Estimated by a model fitted to DFT

We ran ML-estimated r2SCAN+rVV10 on the Li$_{2}$O(110) (antifluorite structure)–Al(001) interface (remark: this method failed a lab check: a work of adhesion's change between two substrates) and found that its separation work is 1.46 J/m2.
We ran ML-estimated r2SCAN+rVV10 on tetragonal SrHBr(001) on top of tetragonal Ba$_{2}$ZrO$_{4}$(110) and found that its ideal work of separation (W$_{sep}$) is 0.32 J/m2.
When trigonal PdTe$_{2}$(0001) on top of hexagonal CdBr$_{2}$(0001) [4H polytype] is calculated with ML-estimated r2SCAN+rVV10 (remark: this method failed a lab check: work of separation), the ideal work of separation (W$_{sep}$) is 0.27 J/m2.
When cubic CuI(110) on top of orthorhombic InGaN$_{2}$(100) [wurtzite (11-20)] is calculated with ML-estimated r2SCAN+rVV10, the ideal work of separation (W$_{sep}$) is 0.68 J/m2.
We ran ML-estimated r2SCAN+rVV10 on Pm-3m RuAl(110) on F-43m AlAs(110) (remark: this method failed a lab check: work of separation) and found that its ideal work of separation (W$_{sep}$) is 2.29 J/m2.
When trigonal CaMg$_{2}$N$_{2}$(10$\bar{1}$1) on top of tetragonal BaAl$_{2}$Te$_{4}$(100) is calculated with ML-estimated r2SCAN+rVV10, the ideal work of separation (W$_{sep}$) is 0.3 J/m2.
When tetragonal In(001) on top of TaN(10$\bar{1}$1) [P$\bar{6}$2m] is calculated with ML-estimated r2SCAN+rVV10, the ideal work of separation (W$_{sep}$) is 1.6 J/m2.
When I-42d MgGeAs2(110) on I4/m Ga2Te5(101) is calculated with ML-estimated r2SCAN+rVV10, the ideal work of separation (W$_{sep}$) is 0.89 J/m2.